Estimates, from a fitted model

For each compound: ML-estimated C11 [GPa]; ML-estimated modulus of rigidity [GPa]; ML-estimated thermal conductivity [W/mK]
C₀.₀₄Si₀.₉₆ (Fd3̄m, #227) 160 66 41.2
LiBrO₃ 67 19 1.43
barium lithium chloride (BaLiCl₃) 58 19 1.25
Ni₅₄N₂₃Zn₂₃ 270 63 20.1
potassium terbium bromide (K₁₀Tb₃Br₁₉) 29 7.0 0.73
intermetallic TmVGa₅ 180 62 24.8
intermetallic YbGa₃ 120 40 29.9
intermetallic KRePt 160 32 12.4
titanium tungsten oxide (TiW₂O₈) (P2₁3, #198) 150 32 3.69
intermetallic LaNi₅Sn₀.₅In₀.₅ 180 53 14.6
cesium zinc fluoride (CsZnF₃) 80 23 2.01
OF₆ 7.2 3.7 1.47
erbium palladium oxide (Er₂Pd₂O₇) (Fd3̄m, #227) 350 90 4.84
Ca0.28Gd0.72 42 15 7.3
potassium lithium chromium oxide (K₃LiCr₂O₈) 52 14 1.76
GaH3 (R-3c) 18 9 5.5